Surrogate-model predictions

4H-SiC, Sn_Si-V_Si pair in the -1 charge state / estimated HSE06 / migration barrier 3.88 eV
Hf0.5Zr0.5O2 in hafnia's polar orthorhombic form, with Hf and Zr in alternate (001) planes, In on Zr's site next to La on Zr's site / estimated HSE06 / binding energy (Fermi level at the host's own trapped hole's level) 0.76 eV
monoclinic HfO2 (P21/c), sodium on the hafnium site next to strontium in place of one hafnium atom / ML-HSE06 (remark: shallow levels aren't counted) / (-3/-5) level measured from the valence band maximum 2.54 eV
beta-Ga2O3 (C2/m), iron in place of one gallium atom paired with titanium in place of one gallium atom / ML-HSE06 / defect-pair binding energy for Fe_Ga(-1) + Ti_Ga(0) → Fe_Ga–Ti_Ga(-1) 0.04 eV
wurtzite AlN (P63mc), single Cl interstitial adjacent to the Li_Al substitutional defect / ML-predicted HSE06 (remark: shallow levels aren't counted) / ε(+1/0) above the valence band maximum 0.77 eV
c-BN, first-neighbour pair formed by the B monovacancy and Mg substituting for B / ML-HSE06 (remark: shallow levels aren't counted) / location of ε(+1/0) above the valence band edge 0.36 eV
rutile SnO2 (P42/mnm), As on O's site next to N on O's site / ML-predicted HSE06 / binding energy (positive if they attract) (As_O(+4) + N_O(0) → As_O–N_O(+4)) 3.14 eV
SnO (P4/nmm), Zr_i with charge +4, tetragonal / surrogate HSE06 / migration barrier 1.27 eV